Estimates from a network trained on simulations for known or invented materials (not calculations):

ML-PBEsol run on (3 3 1) cubic Li₂PtPd surface in #216 finished: surface energy per unit area = 1.3 J m⁻²
ML-r²SCAN+rVV10 run on (12-32) rhombohedral Rb₄CaF₆ surface in #167 finished: surface energy per unit area = 0.4 J m⁻²